Properties predicted by machine learning:

[ML-r2SCAN+rVV10 with HSE06 band edges] cubic TaN(100)/hexagonal WSe₂(0001) (remark: this method failed a lab check): hole barrier height = 1.07 eV
[ML-r2SCAN+rVV10 with HSE06 band edges] cubic ZrRh₃(100)/tetragonal FeGa₃(001) (remark: this method failed a lab check): hole barrier height = 0.44 eV
[ML-r2SCAN+rVV10 with HSE06 band edges] CsCl-type NdHg(100)/CaGa₂O₄(100) [Fd3̄m] (remark: this method failed a lab check; 4f levels left out): hole barrier height = 4.40 eV
[ML-r2SCAN+rVV10 with HSE06 band edges] P-6m2 MoP(10-10) on Fm-3m ZnO(100) (remark: this method failed a lab check): hole barrier height = 1.80 eV
[ML-r2SCAN+rVV10 with HSE06 band edges] rhombohedral MoB₂(101̄4)/tetragonal AgIn₅Se₈(001) (remark: this method failed a lab check): hole barrier height = 0.89 eV
[ML-r2SCAN+rVV10 with HSE06 band edges] orthorhombic IrGe(001)/cubic PbSe(100) (remark: this method failed a lab check): hole barrier height = 0.40 eV
[ML-r2SCAN+rVV10 with HSE06 band edges] cubic YSb(100)/monoclinic HfO₂(101̄), fit 2 (remark: this method failed a lab check): hole barrier height = 4.09 eV
[ML-r2SCAN+rVV10 with HSE06 band edges] Fd-3m LaPt2(111) on C2/c Nb2O5(100) (remark: this method failed a lab check): hole barrier height = 3.83 eV
[ML-r2SCAN+rVV10 with HSE06 band edges] cubic Ca(111)/rhombohedral YOF(0001) (remark: this method failed a lab check): hole barrier height = 5.58 eV
[ML-r2SCAN+rVV10 with HSE06 band edges] fcc Ni(111)/cubic Cu₃TaS₄(110) (remark: this method failed a lab check): hole barrier height = 1.56 eV
[ML-r2SCAN+rVV10 with HSE06 band edges] cubic V₃Sn(100)/zircon-type HfSiO₄(100) (remark: this method failed a lab check): hole barrier height = 5.05 eV
[ML-r2SCAN+rVV10 with HSE06 band edges] hexagonal Ti(101̄0)/tetragonal BaCu₂O₂(100) (remark: this method failed a lab check): hole barrier height = 2.20 eV